Values estimated by a neural network for materials that may not exist:

crystal & functional & remark & gravimetric density [g cm⁻³] \\
\hline
amorphous Ba$_{0.41}$Ti$_{0.37}$Nb$_{0.22}$O$_{1.7}$ & ML-r2SCAN+rVV10 & a learned potential made the glass & 4.69 \\
amorphous Ge30Cu67Te3 & ML-r2SCAN+rVV10 & a learned potential made the glass & 7.64 \\
amorphous Ga13Ge15Te52Se20 & ML-r2SCAN+rVV10 & a learned potential made the glass & 5.18 \\
amorphous As32In24Te34Se10 & ML-r2SCAN+rVV10 & a learned potential made the glass & 5.50 \\
amorphous AlZrBYO$_{x}$N$_{y}$ (Al:Zr:B:Y = 51:27:17:5, O:N = 54:46) & ML-r2SCAN+rVV10 & a learned potential made the glass & 3.92 \\
amorphous Fe$_{0.76}$Ta$_{0.05}$Si$_{0.19}$ & ML-r2SCAN & a learned potential made the glass & 7.76 \\
amorphous As19B10S71 & ML-r2SCAN+rVV10 & a learned potential made the glass & 2.50 \\
amorphous Mg$_{0.59}$B$_{0.34}$Ge$_{0.07}$O$_{1.24}$ & ML-r2SCAN+rVV10 & a learned potential made the glass & 2.93 \\
amorphous Mo55B29P16 oxide & ML-r2SCAN+rVV10 & a learned potential made the glass & 3.73 \\
amorphous Co67Si18B7Cu8 & ML-r2SCAN & a learned potential made the glass & 7.87 \\
amorphous Sn$_{0.27}$Ti$_{0.19}$Te$_{0.43}$Se$_{0.11}$ & ML-r2SCAN+rVV10 & a learned potential made the glass & 5.52 \\
amorphous Si$_{0.74}$Ti$_{0.26}$O$_{2}$ & ML-r2SCAN+rVV10 & a learned potential made the glass & 2.47 \\
amorphous Ti$_{0.34}$Nb$_{0.29}$Zr$_{0.21}$Zn$_{0.16}$O$_{1.985}$ & ML-r2SCAN+rVV10 & a learned potential made the glass & 4.74 \\
amorphous Sc$_{0.69}$Si$_{0.26}$C$_{0.05}$ & ML-r2SCAN & a learned potential made the glass & 3.12 \\
amorphous In$_{0.61}$Nb$_{0.24}$Si$_{0.15}$O$_{1.815}$ & ML-r2SCAN+rVV10 & a learned potential made the glass & 5.67 \\
amorphous Ge40B35P17N8 & ML-r2SCAN & a learned potential made the glass & 4.49 \\
amorphous Co$_{0.58}$Sc$_{0.05}$B$_{0.25}$P$_{0.12}$ & ML-r2SCAN & a learned potential made the glass & 7.17 \\
amorphous Hf50La28Mo22 oxide & ML-r2SCAN+rVV10 & a learned potential made the glass & 7.42 \\
amorphous In40Sb20S40 & ML-r2SCAN+rVV10 & a learned potential made the glass & 5.32 \\
amorphous Sn52Pb34Ta14 oxide & ML-r2SCAN+rVV10 & a learned potential made the glass & 7.28 \\
amorphous Co94Al6 oxide & ML-r2SCAN+rVV10 & a learned potential made the glass & 5.51 \\
amorphous N59Si35Zn6 oxide & ML-r2SCAN+rVV10 & a learned potential made the glass & 3.02 \\
amorphous Zr$_{0.66}$Ni$_{0.17}$B$_{0.17}$ & ML-r2SCAN & a learned potential made the glass & 6.65 \\
amorphous Fe$_{0.69}$Pb$_{0.13}$B$_{0.18}$ & ML-r2SCAN & a learned potential made the glass & 8.19 \\
amorphous W20Sn14Te48S18 & ML-r2SCAN+rVV10 & a learned potential made the glass & 6.40 \\
amorphous Sn$_{0.49}$In$_{0.38}$Y$_{0.13}$O$_{1.745}$ & ML-r2SCAN+rVV10 & a learned potential made the glass & 6.53 \\
amorphous Al56Mo32Hf12 oxide & ML-r2SCAN+rVV10 & a learned potential made the glass & 4.91 \\
amorphous Zr$_{0.41}$La$_{0.36}$Ba$_{0.23}$O$_{1.59}$ & ML-r2SCAN+rVV10 & a learned potential made the glass & 5.63 \\
amorphous Co$_{0.64}$Cu$_{0.14}$Ta$_{0.11}$B$_{0.11}$ & ML-r2SCAN & a learned potential made the glass & 10.13 \\
Zr$_{13}$Si$_{9.8}$Al$_{9.4}$B$_{8.5}$O$_{33.2}$N$_{26.1}$ glass & ML-r2SCAN+rVV10 & a learned potential made the glass & 3.79 \\
amorphous Ga$_{0.8}$Sn$_{0.2}$O$_{1.6}$ & ML-r2SCAN+rVV10 & a learned potential made the glass & 5.63 \\
amorphous SiAlO$_{x}$N$_{y}$ (Si:Al = 63:37, O:N = 35:65) & ML-r2SCAN+rVV10 & a learned potential made the glass & 2.98 \\